Machine-learning estimates for known or invented materials:

Task: estimate the ML-r²SCAN with HSE06 band edges result for antisite Ba on the Ag sublattice in Ag1 Ba1 O9 P3 (space group P212121, No. 19) (under the most favorable growth conditions for the defect) (remark: further charges may be stable).
Answer: E_form (EF at midgap) 1.98 eV

Q: What does ML-r²SCAN with HSE06 band edges give for Li on the Ca site in calcium magnesium tungstate (space group P21/c, No. 14) (under the most favorable growth conditions for the defect) (remark: further charges may be stable)?
A: The E_form (EF at midgap) is 0.78 eV.

Q: What does ML-r²SCAN with HSE06 band edges give for a S interstitial in S1 Te1 Zn2 (space group P3m1, No. 156) (under the most favorable growth conditions for the defect) (remark: further charges may be stable)?
A: The E_form (EF at midgap) is 2.03 eV.

Q: What does ML-r²SCAN+rVV10 with HSE06 band edges give for Pd on In's site in In7AlSb8 (space group F-43m) (in the growth that favours it most) (remark: further charges may be stable)?
A: The E_form (EF at midgap) is 2.28 eV.

Task: estimate the ML-r²SCAN+rVV10 with HSE06 band edges result for N on the O site in antiperovskite K3OI (under the most favorable growth conditions for the defect) (remark: further charges may be stable).
Answer: E_form (EF at midgap) 2.59 eV

Task: estimate the ML-r²SCAN with HSE06 band edges result for N on the S site in orthorhombic silver thiogallate (under the most favorable growth conditions for the defect) (remark: further charges may be stable).
Answer: E_form (EF at midgap) 2.38 eV

Q: What does an ML model of the study of a defect (r²SCAN, against HSE06's band edges) give for Pd on Li's site in LiHoO2 (space group P21/c) (remark: further charges may be stable)?
A: The mid-gap defect formation energy in the most favourable chemical-potential limit is 1.86 eV.

Task: estimate the ML model of the study of a defect (r²SCAN+rVV10, against HSE06's band edges) result for interstitial H in AlSbSi2As8Te6 (space group R3) (remark: further charges may be stable).
Answer: mid-gap defect formation energy in the most favourable chemical-potential limit 1.31 eV

Q: What does ML-r²SCAN with HSE06 band edges give for a vanadium monovacancy in As1 Na2 O6 V1 (space group P-1, No. 2) (under the most favorable growth conditions for the defect) (remark: further charges may be stable)?
A: The E_form (EF at midgap) is 5.54 eV.

Q: What does ML-r²SCAN+rVV10 with HSE06 band edges give for a Li monovacancy in Ac1 In1 Li2 Se4 (space group I-42m, No. 121) (under the most favorable growth conditions for the defect) (remark: further charges may be stable)?
A: The E_form (EF at midgap) is 0.20 eV.

Q: What does ML-r²SCAN with HSE06 band edges give for Bi on the Sn site in Mg2 P4 Si1 Sn1 (space group I-4, No. 82) (under the most favorable growth conditions for the defect) (remark: further charges may be stable)?
A: The E_form (EF at midgap) is 1.50 eV.

Q: What does ML-r²SCAN+rVV10 with HSE06 band edges give for C on the P site in Cu1 P10 (space group P-1, No. 2) (under the most favorable growth conditions for the defect) (remark: further charges may be stable)?
A: The E_form (EF at midgap) is 1.86 eV.

Q: What does ML-r²SCAN with HSE06 band edges give for antisite Ca on the Sc sublattice in Ba1 Ca2 O12 Sc2 Si3 (space group Pmn21, No. 31) (under the most favorable growth conditions for the defect) (remark: further charges may be stable)?
A: The E_form (EF at midgap) is -0.04 eV.

Q: What does ML-r²SCAN with HSE06 band edges give for an O monovacancy in O4 Ra1 W1 (space group I41/a, No. 88) (under the most favorable growth conditions for the defect) (remark: further charges may be stable)?
A: The E_form (EF at midgap) is 1.47 eV.

Q: What does ML-r²SCAN with HSE06 band edges give for a Cs monovacancy in Cs2 Nd1 Te4 Y1 (space group P2/m, No. 10) (under the most favorable growth conditions for the defect) (remark: further charges may be stable)?
A: The E_form (EF at midgap) is 0.13 eV.

Q: What does ML-r²SCAN with HSE06 band edges give for Mg on Ag's site in AgCuHgGeS4 (space group I-4) (in the growth that favours it most) (remark: further charges may be stable)?
A: The E_form (EF at midgap) is 0.16 eV.